This document contains no calculations or measurements, only machine-learned estimates of what each named method would give. Some random noise has been added.

Using ML-predicted r²SCAN, we find that the interface segregation energy for Be occupying one Ge site at the interface that Ge(001) forms with W (remark: an idealized interface) is -0.8 eV.
Going by ML-predicted r²SCAN, the best-site segregation energy for Mo at an interstitial site at the WGe2/Ge(111) interface (remark: an idealized interface) should be -2.7 eV.
With ML-predicted HSE06, the interstitial detachment energy (cost of moving the added interstitial far from the cluster, all species neutral) for the C4V cluster in diamond-cubic Ge (Fd-3m) after capturing interstitial Ti is 5.1 eV.
The relaxed work of separation that ML-predicted r2SCAN+rVV10 assigns to Ni(001) bonded to baddeleyite-type HfO2(001) with 0.56 ML of Ti in between (remark: this method failed a lab check: a work of adhesion's change between two substrates) is 3.5 J m⁻².
If you need the binding energy of the complex (isolated defects minus complex) for neutral pair from neutral constituents for a S interstitial next to a W interstitial (Sᵢ–Wᵢ) in zircon-type HfSiO₄, ML-predicted HSE06 gives 5.79 eV.
Property: E_bind (neutral defects, energy cost of separating the pair); system: the Fe interstitial paired with W at a substitutional site in germanium (Ge); ML-predicted HSE06 value: about 2.1 eV.
What does ML-predicted HSE06 give for the binding energy of the complex (positive = bound) for neutral pair from neutral constituents of the Cr–Zr complex (Cr_i–Zr_i) in diamond-cubic Ge? 1.6 eV.
When the Cd_Si–Re_Si center in silicon-I is treated with ML-predicted HSE06, the pair binding energy (neutral defects, > 0 is attractive) is 0.3 eV.
For the Pt3Si/Ge(111) interface with substitutional Sn (remark: an idealized interface), the segregation energy (energy change on moving the dopant from inside the semiconductor to its most stable interface site) at the ML-predicted r²SCAN level of theory is -0.3 eV.
If ML-predicted r²SCAN is used for the N interstitial in the interfacial region of SixGe1−xO2 (x = 0.7)/Si(001) (remark: an idealized interface; a learned potential made the glass), the resulting dopant segregation energy (positive if the dopant prefers the semiconductor interior to every interface site) is -3.6 eV.
The table lists the ML-predicted r²SCAN bulk-to-interface segregation energy for Mo at an interstitial site at the interface of Si(111) with an overlayer of Yb3Ge5 (AlB2 type with ordered vacancies) (remark: an idealized interface) as about -0.9 eV.
According to ML-predicted r²SCAN, the relaxed work of separation for Mo(110) on Mo-terminated SrMoO3(001) with O at a coverage of 1/3 ML between them (remark: not checked against measurements) equals 1.5 J m⁻².
Result for the vacancy–Co complex (V_As–Co_Al) in zinc-blende aluminum arsenide, ML-predicted HSE06 level, binding energy (neutral defects, positive means attraction): 1.2 eV.
The entry for the Sᵢ-Al_Si complex in hafnon (hafnium silicate) records the ML-predicted HSE06 association energy (neutral pair from neutral constituents, positive means attraction) as 1.7 eV.
